Learned estimates of DFT results for materials that may not exist:

MnTi3Sn2Sb6O24 [R3, #146] was studied in ML-r2SCAN+U, where its distance to the next conduction band of its spin equals 0.23 eV. CrAg2CsF6 [Fm-3m, #225] was studied in ML-r2SCAN+U, where its distance to the next conduction band of its spin equals 1.38 eV.